Surrogate-model predictions

{"compound": "monoclinic HfO2", "space_group": "P21/c", "system": "Fe on Hf's site next to Fe on Hf's site", "method": "estimated HSE06", "energy released by the reaction Fe_Hf(-1) + Fe_Hf(0) → Fe_Hf–Fe_Hf(-1) [eV]": 0.24}